{"formula": "cubic Ru3Ir", "sg": "Fm-3m", "case": "(3 3 1)-oriented surface", "xc": "ML-r2SCAN meta-GGA", "adsorption energy of CO by r2SCAN [eV]": -2.29}